Estimates, from a fitted model

Columns: ML-estimated highest optical phonon frequency [THz]; ML-estimated Young modulus [GPa]; ML-estimated formation enthalpy [eV atom⁻¹]; ML-estimated total thermal conductivity [W/(m K)]; ML-estimated bulk modulus B [GPa]
KGdCuO3 (C2/m): 17.9 120 -2.31 2.99 89
Li3SiGe9I3O29: 29.9 74 -1.66 1.84 51
CoPb2Cl6: 8.43 28 -1.19 0.68 26.6
Li2Ag3Ge4PS13: 16.5 42 -0.52 0.69 34.0
Cd0.4Sr0.6F2: 11.2 80 -3.49 2.19 77
Ag0.04Li1.96Se: 11.4 59 -1.40 4.76 34.7
ZnAl1.5Tl0.5Se2S2: 13.6 59 -1.01 1.26 43.1
Cd2SmPO6 (Cmc21): 30.6 120 -2.52 1.90 118
HgCrS4: 14.2 46 -0.44 1.55 36.7
DyNiAsO: 14.2 120 -1.95 4.72 107
Ni0.96Mg0.04O: 14.2 230 -1.31 19.9 191
CoPN2: 31.3 340 -0.31 28.3 208
Cs3GdCl6: 7.35 20 -2.45 0.78 16.3
SrMnF4: 13.2 67 -3.57 1.90 67
Te6S11Br2: 11.9 25 -0.06 1.06 17.2
Fe3GeSe2: 8.91 77 -0.29 4.38 52
MgI1.8Br0.2O6: 26.0 44 -0.95 1.36 26.4
Mn2H2C10Br2O11: 79.7 25 -0.84 2.20 22.6
LaAsSe3: 7.28 56 -1.22 0.75 47.9
Cd3Al10S18: 14.7 58 -1.25 1.91 42.7
As0.16Sb0.84: 5.07 61 -0.02 9.3 41.0
Ba2CaOsS6: 12.7 64 -1.54 1.01 56
Ba2ZnTeO6: 21.5 150 -2.36 3.11 134
Mo0.1Si0.9S2 (P63/mmc, #194): 19.2 32 -0.79 5.6 18.7
ReHO4: 56.6 27 -1.43 2.61 18.9
Tm2AlTe2: 8.48 75 -1.20 7.8 53
Sn0.85Pb0.15O2: 23.2 240 -1.82 35.8 199
RbRhS2: 10.6 100 -0.88 3.54 71
Ca3Sb4O6F6: 20.8 62 -2.70 1.57 51
TlAuTe5: 5.25 34 -0.08 0.62 25.9
La2Sr4O7 (P-1, #2): 15.9 120 -3.30 1.46 90
Na2MnSe2: 6.93 35 -1.14 1.86 29.0